Machine-learning estimates for known or invented materials.

Calculations on amorphous Mo84B16 oxynitride with 16% N with ML-r2SCAN (remark: a learned potential made the glass) yield a static dielectric constant of 14.5.
With ML-r2SCAN, we obtain for the interface between Hf5Ga3 and AlN(000-1) an interface energy of 1.87 J/m².
Calculations on the In0.0625Al0.5Ga0.4375As/GaAs heterojunction on a (001) InP substrate with ML-HSE06 + SOC (remark: this method failed a lab check) yield a hole barrier from the first layer into the second of -0.30 eV.
Calculations on PtSeO (P3m1) with ML-r2SCAN+rVV10 yield a mean lattice thermal conductivity with one isotope of each element at 300 K by the Boltzmann equation in r2SCAN of 58 W/(m K).
Calculations on La on Hg's site in HgBeTe2 (Pna21) (in the growth that favours it most) with ML-r2SCAN+rVV10 with HSE06 band edges (remark: further charges may be stable) yield a formation energy with Fermi level in mid gap of 2.05 eV.
With ML-HSE06, we obtain for TlCuZn14S16 (Ima2) an electronic permittivity of 5.64.
Calculations on Te3SO8 (10-3) (P-1) (from the bulk band edges) with ML-HSE06 yield an ionization potential of 7.09 eV.
With ML-r2SCAN, we obtain for alpha-CuAgPO4 (evaluated at temperature T = 300 K) an isotopically pure lattice thermal conductivity of 1.24 W/(m K).
Calculations on La2CuMnSe5 (Pmc21) with ML-r2SCAN yield a predicted band gap of 0.00 eV.
With ML-r2SCAN+U, we obtain for CuGdKO3 (P2_1/m) a bulk modulus of 72 GPa.
Calculations on a neutral W vacancy in Ge2WO5 (P21) (W-rich) with ML-r2SCAN yield a defect formation energy of 7.78 eV.
With ML-r2SCAN+rVV10, we obtain for amorphous Si0.78Zr0.17B0.05O1.202N0.515 (remark: a learned potential made the glass) a density of 2.99 g/cm³.